Predictions of a model fitted to DFT for possibly hypothetical materials.

The O vacancy (V_O) in SnBaTeO6 (P312, #149) was studied in ML-HSE (remark: further charges may be stable), where its (1+/0) defect level above the top of the valence band equals 2.25 eV.
Within ML-HSE, the O vacancy (V_O) in Ta6TiO17 (tantalum titanium oxide) (P-1, #2) (remark: further charges may be stable) is found to have a (1+/0) defect level above the top of the valence band of 3.95 eV.
Within ML-r²SCAN with HSE06 band edges, a Mn-on-Cu substitution (Mn_Cu) in stannite GaZn2CuS4 (remark: further charges may be stable) is found to have a (1+/0) defect level above the top of the valence band of 2.46 eV.
Within ML-HSE, interstitial As in BeAl4As4Te (Imm2) (remark: further charges may be stable) is found to have a (1+/0) defect level above the top of the valence band of 0.74 eV.
A Ho-on-Ca substitution (Ho_Ca) in CaZrV2O8 (calcium zirconium vanadium oxide) (I-4m2, #119) was studied in ML-HSE (remark: further charges may be stable; 4f levels left out), where its (1+/0) defect level above the top of the valence band equals 3.53 eV.
Within ML-r²SCAN, a N interstitial (N_i) in MgGeWN4 (R3, #146) (remark: further charges may be stable) is found to have a (1+/0) defect level above the top of the valence band of 1.35 eV.
The O vacancy (V_O) in TiZnAs2O6 (Cm, #8) was studied in ML-HSE (remark: further charges may be stable), where its (1+/0) defect level above the top of the valence band equals 2.71 eV.
Ga on S's site in LiGa3Sb2S2 (P-4m2) was studied in ML-r²SCAN+rVV10 with HSE06 band edges (remark: further charges may be stable), where its (1+/0) defect level above the top of the valence band equals 0.33 eV.
Within ML-r²SCAN with HSE06 band edges, a B-on-Ge antisite defect (B_Ge) in YGeBO4 (P1, #1) (remark: further charges may be stable) is found to have a (1+/0) defect level above the top of the valence band of 2.59 eV.
The O vacancy (V_O) in Ag2In2Zn2SeO9 (P1, #1) was studied in ML-DD-RSH-CAM (remark: further charges may be stable), where its (1+/0) defect level above the top of the valence band equals 1.67 eV.
Cr on Si's site in Cd2SnSiAs4 (I-4) was studied in ML-r²SCAN+rVV10 with HSE06 band edges (remark: further charges may be stable), where its (1+/0) defect level above the top of the valence band equals 0.08 eV.
F vacancy in PSF (P21/m) was studied in ML-DD-RSH-CAM (remark: further charges may be stable), where its (1+/0) defect level above the top of the valence band equals 1.49 eV.
Within ML-r²SCAN+rVV10 with HSE06 band edges, a F-on-S substitution (F_S) in GeAsS (Pnna, #52) (remark: further charges may be stable) is found to have a (1+/0) defect level above the top of the valence band of 1.38 eV.
Within ML-r²SCAN with HSE06 band edges, Li on Zn's site in Zn3BeSe4 (P-43m) (remark: further charges may be stable) is found to have a (1+/0) defect level above the top of the valence band of 0.05 eV.
F on O's site in CaHf2O5 (Cmcm) was studied in ML-r²SCAN with HSE06 band edges (remark: further charges may be stable), where its (1+/0) defect level above the top of the valence band equals 5.47 eV.
The Li interstitial (Li_i) in CdGeAsP (I212121, #24) was studied in ML-HSE (remark: further charges may be stable), where its (1+/0) defect level above the top of the valence band equals 1.09 eV.
A N interstitial (N_i) in LiSr2CuN2 (lithium strontium copper nitride) (P42/mnm, #136) was studied in ML-r²SCAN with HSE06 band edges (remark: further charges may be stable), where its (1+/0) defect level above the top of the valence band equals 0.61 eV.
Within ML-r²SCAN with HSE06 band edges, a N-on-O substitution (N_O) in Ba4PtTi2O10 (barium platinum titanium oxide) (Cmce, #64) (remark: further charges may be stable) is found to have a (1+/0) defect level above the top of the valence band of 1.04 eV.
Si on Ga's site in In4Ga4Se7S (R3m) was studied in ML-r²SCAN+rVV10 with HSE06 band edges (remark: further charges may be stable), where its (1+/0) defect level above the top of the valence band equals 1.41 eV.
Within ML-r²SCAN with HSE06 band edges, an O-on-F substitution (O_F) in SrYF5 (strontium yttrium fluoride) (C2/c, #15) (remark: further charges may be stable) is found to have a (1+/0) defect level above the top of the valence band of 1.88 eV.
Within ML-HSE, the H interstitial (H_i) in Cu2HgIn2S5 (copper mercury indium sulfide) (Cm, #8) (remark: further charges may be stable) is found to have a (1+/0) defect level above the top of the valence band of 0.73 eV.
Ni on Zn's site in Zn4TeSe3 (P-43m) was studied in ML-HSE (remark: further charges may be stable), where its (1+/0) defect level above the top of the valence band equals 0.01 eV.
Within ML-HSE, a Nb-on-Si substitution (Nb_Si) in SiP2O7 (P63/m, #176) (remark: further charges may be stable) is found to have a (1+/0) defect level above the top of the valence band of 3.80 eV.
Within ML-HSE, a Fe-on-Mg substitution (Fe_Mg) in MgZn2O3 (magnesium zinc oxide) (Imm2, #44) (remark: further charges may be stable) is found to have a (1+/0) defect level above the top of the valence band of 2.57 eV.